Q: What does ML-r²SCAN give for the (11$\bar{1}$) face of Ag$_2$Bi$_4$O$_7$ [Cc]?
A: The valence band maximum below the vacuum level is 4.7 eV.

Q: What does ML-r2SCAN+rVV10 give for the (10$\bar{1}$1) face of ZrTi$_2$S$_6$ [P$\bar{3}$1m]?
A: The valence band maximum below the vacuum level is 6.3 eV.

Task: estimate the ML-r2SCAN+rVV10 result for the (0001) face of Ge$_4$As$_2$S$_7$ [R$\bar{3}$m].
Answer: valence band maximum below the vacuum level 5.3 eV

Q: What does ML-r²SCAN give for the (311) surface of Mg4As2O9 [Fmm2]?
A: The valence band maximum below the vacuum level is 6.7 eV.

Q: What does ML-r²SCAN give for the (010) surface of Gd3ScTa12O36 [Cm]?
A: The valence band maximum below the vacuum level is 6.8 eV.

Q: What does ML-r²SCAN give for the (20$\bar{1}$) face of K$_4$Ta$_2$O$_7$ [C2/m]?
A: The valence band maximum below the vacuum level is 4.7 eV.

Task: estimate the ML-r2SCAN+U+rVV10 result for the (112) surface of CuSeO4 [Cmcm].
Answer: valence band maximum below the vacuum level 8.1 eV

Q: What does ML-r²SCAN give for the (010) face of MgIn$_4$P$_4$Se [Pmn2$_1$]?
A: The valence band maximum below the vacuum level is 5.5 eV.

Task: estimate the ML-r²SCAN result for the (131) face of W$_2$Si$_3$O$_{12}$ [Cccm].
Answer: valence band maximum below the vacuum level 7.7 eV

Q: What does ML-r2SCAN+D4 give for the (001) face of BiLa$_7$Te$_{12}$ [C2/m]?
A: The valence band maximum below the vacuum level is 5.4 eV.

Task: estimate the ML-r2SCAN+rVV10 result for the (123) surface of Ba6Ca7F26 [Immm].
Answer: valence band maximum below the vacuum level 7.8 eV

Task: estimate the ML-r2SCAN+rVV10 result for the (111) surface of K2TiTeS2 [Cmcm].
Answer: valence band maximum below the vacuum level 4.6 eV

Task: estimate the ML-r2SCAN+rVV10 result for the (13-1) surface of KTl5(C2O4)3 [P-1].
Answer: valence band maximum below the vacuum level 5.5 eV

Task: estimate the ML-r²SCAN result for the (001) face of Cu$_6$TaNbTe$_8$ [P$\bar{4}$m2].
Answer: valence band maximum below the vacuum level 4.6 eV

Task: estimate the ML-r2SCAN+rVV10 result for the (010) face of LiSnSe$_2$ [Cm].
Answer: valence band maximum below the vacuum level 5.4 eV

Q: What does ML-r2SCAN+U give for the (201) face of CuV$_2$O$_6$ [P$\bar{1}$]?
A: The valence band maximum below the vacuum level is 8.0 eV.

Q: What does ML-r²SCAN give for the (100) face of TlAg(SO$_4$)$_2$ [C2/m]?
A: The valence band maximum below the vacuum level is 7.5 eV.

Q: What does ML-r2SCAN+rVV10 give for the (10$\bar{1}$) face of O$_5$H$_4$ [Cm]?
A: The valence band maximum below the vacuum level is 6.6 eV.

Task: estimate the ML-r2SCAN+rVV10 result for the (121) face of PF$_5$ [I4/m].
Answer: valence band maximum below the vacuum level 10.3 eV

Task: estimate the ML-GGA-PBEsol result for the (111) face of CsTlV$_2$O$_6$ [C2/c].
Answer: valence band maximum below the vacuum level 6.0 eV

Q: What does ML-r²SCAN give for the (210) face of BaTe [Fm$\bar{3}$m]?
A: The valence band maximum below the vacuum level is 4.5 eV.

Task: estimate the ML-r²SCAN result for the (111) face of Ni$_2$MoO$_6$ [Pbcn].
Answer: valence band maximum below the vacuum level 6.8 eV

Task: estimate the ML-r²SCAN result for the (100) surface of BaIn2O4 [Fd-3m].
Answer: valence band maximum below the vacuum level 4.7 eV

Q: What does ML-r²SCAN give for the (0001) face of TlDyS$_2$ [R$\bar{3}$m] (remark: 4f levels left out)?
A: The valence band maximum below the vacuum level is 4.5 eV.